Ag3VTe4 (P-43m, No. 215); ML-r2SCAN+rVV10; CBM effective mass: 3.7 m0
RbLi7Tc7W2O20F29 (P-421m); ML-r2SCAN+rVV10; CBM effective mass: 31 m0
Y4BiAg (Pmmm, No. 47); ML-r2SCAN+rVV10; G: 30.1 GPa
CoB (cobalt monoboride) (Cmcm, No. 63), (110) surface; ML-BEEF-vdW, on RPBE's structures; E_ads(H) from BEEF-vdW: -0.22 eV